1. ScSiTe3 (R-3): ML-r2SCAN meta-GGA Tr(κL)/3 of the isotopically pure material at room temperature (BTE, r2SCAN functional) 4.7 W m-1 K-1
2. LuBa2CsCO6 (C2/c), at T = 300 K: ML-r2SCAN meta-GGA lattice thermal conductivity without isotope scattering 1.32 W m-1 K-1
3. InKP4 (Pnma), temperature: 300: ML-r2SCAN meta-GGA Tr(κL)/3 of the isotopically pure material at room temperature (BTE, r2SCAN functional) 2.40 W m-1 K-1
4. Cu2MnO3 (C2/m), temperature: 300: ML-r2SCAN meta-GGA Tr(κL)/3 of the isotopically pure material at room temperature (BTE, r2SCAN functional) 10.9 W m-1 K-1
5. BiYBa2O6 (R-3), at T = 300 K: ML-r2SCAN meta-GGA lattice thermal conductivity without isotope scattering 1.46 W m-1 K-1
6. ordered Rb0.5Na0.5GaO2 (Pbca), temperature: 300: ML-r2SCAN+rVV10 Tr(κL)/3 of the isotopically pure material at room temperature (BTE, r2SCAN functional) 1.48 W m-1 K-1
7. RbAlSe2 (P4/nbm), at 300 K: ML-r2SCAN+rVV10 lattice thermal conductivity without isotope scattering 2.81 W m-1 K-1
8. NiNbTaZrO8 (C2/c), temperature: 300: ML-r2SCAN meta-GGA Tr(κL)/3 of the isotopically pure material at room temperature (BTE, r2SCAN functional) 4.3 W m-1 K-1
9. ordered Al2.25Ga0.75VO7 (C2/m), temperature: 300: ML-r2SCAN meta-GGA Tr(κL)/3 of the isotopically pure material at room temperature (BTE, r2SCAN functional) 9.6 W m-1 K-1
10. HfCu2Se3 (C2/m), at T = 300 K: ML-r2SCAN+rVV10 lattice thermal conductivity without isotope scattering 1.57 W m-1 K-1
11. Sn6ZrCa4B6O21 (P-1): ML-r2SCAN meta-GGA Tr(κL)/3 of the isotopically pure material at room temperature (BTE, r2SCAN functional) 1.76 W m-1 K-1
12. TcZn16P7N24 (Pm): ML-r2SCAN meta-GGA Tr(κL)/3 of the isotopically pure material at room temperature (BTE, r2SCAN functional) 16.1 W m-1 K-1
13. Mg2SrN2 (P-3m1): ML-r2SCAN+rVV10 Tr(κL)/3 of the isotopically pure material at room temperature (BTE, r2SCAN functional) 12.0 W m-1 K-1
14. AlScBa2S5 (Cmc21), at T = 300 K: ML-r2SCAN+rVV10 lattice thermal conductivity without isotope scattering 2.81 W m-1 K-1
15. CoZnTe3O8 (C2), at T = 300 K: ML-r2SCAN+U lattice thermal conductivity without isotope scattering 1.65 W m-1 K-1
16. Ca3Al2Se6 (R-3m), temperature: 300: ML-r2SCAN+rVV10 Tr(κL)/3 of the isotopically pure material at room temperature (BTE, r2SCAN functional) 4.9 W m-1 K-1